Estimates from a network trained on simulations for real and hypothetical materials

Task: estimate the ML-r2SCAN result for Au1 Mg2 Rh5 Si2 [#127].
Answer: resistivity × MFP, worst axis 33.5 ×10⁻¹⁶ Ω m²

Task: estimate the ML-r2SCAN result for Ga3Fe8Y [P3m1].
Answer: charge-current spin polarization Pj 59 %

Task: estimate the ML-r2SCAN result for Au1 Rh1 Ta1 Ti1 [#99].
Answer: estimated electronic band gap Eg with SOC included 0.00 eV

Task: estimate the ML-r2SCAN with spin–orbit coupling result for X1-LSO.
Answer: conduction band spin splitting parameter αc 0.0000 eV Å

Q: What does ML-HSE06 give for Ba1 Ca1 F6 La2 O2 [#160]?
A: The electronic polarizability volume is 16.4 Å³ per formula unit.

Task: estimate the ML-r2SCAN result for Cu2 Ga1 Mn1 [#225].
Answer: absorption cross section per particle volume (C_abs/V) for a small sphere immersed in water, 700 to 1350 nm 4.89 μm²/μm³

Q: What does ML-r2SCAN+rVV10 with HSE06 band edges give for cubic InP(110) covered by orthorhombic YFeO3(100)?
A: The electron barrier from InP into YFeO3 is 0.48 eV.

Q: What does ML-r2SCAN give for Al1 Ga2 Ir2 Pd3 Rh1 Sc3 [#216]?
A: The Fermi-level DOS including spin-orbit effects is 0.505 per eV per atom.